ML-r2SCAN+rVV10 gives a ZrO₂ (111) (Fm-3m)/Bi₂OS₂ (001) (P4/nmm) junction (remark: this method failed a lab check) a work of separation of 0.61 J/m².
ML-r2SCAN+rVV10 gives a Na₂HgO₂ (110) (I4/mmm)/AlAs (110) (F-43m) junction (remark: this method failed a lab check) a work of separation of 1.11 J/m².
ML-r2SCAN+rVV10 predicts that a LaMg₂ (111) (Fd-3m)/PbBr₂ (100) (Pnma) junction (remark: this method failed a lab check) has a work of separation of 1.45 J/m².
ML-r2SCAN+rVV10 gives a TaIr₃ (100) (Pm-3m)/Li₂CN₂ (101) (I4/mmm) junction (remark: this method failed a lab check) a work of separation of 1.27 J/m².
ML-r2SCAN+rVV10 gives a CdS (11-20) (P6₃mc)/Cu (110) (Fm-3m) junction, fit 4 (remark: this method failed a lab check) a work of separation of 1.45 J/m².
ML-r2SCAN+rVV10 gives a CdTe (100) (F-43m)/Ba₂ZnN₂ (101) (I4/mmm) junction (remark: this method failed a lab check) a work of separation of 1.01 J/m².
ML-r2SCAN+rVV10 predicts that R-3m NaInS2(10-14) on Cmcm CaAg(001) (remark: this method failed a lab check) has a work of separation of 1.19 J/m².
ML-r2SCAN+rVV10 gives Pnma ThS2(011) on Ama2 Sr2SnS4(100), fit 2 (remark: this method failed a lab check) a work of separation of 0.75 J/m².